Rough figures, taken from calculations and perturbed at random

approximate hybrid DFT (HSE06) gives germanium on the aluminum site neighboring magnesium on the aluminum site in alpha-Al$_2$O$_3$ in R$\bar{3}$c an E$_b$ (neutral pair from neutral constituents, energy cost of separating the pair) of 5.82 eV.
approximate hybrid DFT (HSE06) gives the oxygen vacancy neighboring the hydrogen interstitial in monoclinic HfO$_2$ in P2$_1$/c (remark: the atom fills the vacancy) an E$_b$ (neutral pair from neutral constituents, energy cost of separating the pair) of 3.65 eV.